A fitted model's guesses for real and hypothetical materials (not calculations):

Calculations on Rb2Se3(010) contacted by Mo(100) with ML-r2SCAN+rVV10 with HSE06 band edges (remark: this method failed a lab check) yield an electron barrier of 0.30 eV.

Calculations on a-In-Al-Co (28 at.% Al and 5 at.% Co, balance In) with ML-r2SCAN meta-GGA (remark: a learned potential made the glass) yield a formation energy of 0.08 eV/atom.